| Crystal | Symmetry | Functional | Remark | Result |
|---|---|---|---|---|
| Ga0.6875In0.3125As/Al0.1875In0.8125P, (001) orientation, at the in-plane lattice constant of GaAs0.3125Sb0.6875 | - | ML-HSE06 + spin-orbit coupling | this method failed a lab check | conduction-band edge of In0.8125Al0.1875P above that of In0.3125Ga0.6875As 0.57 eV |
| Ca2S3O8 | P-1 | ML-DFT (r2SCAN) | - | predicted band gap 4.19 eV |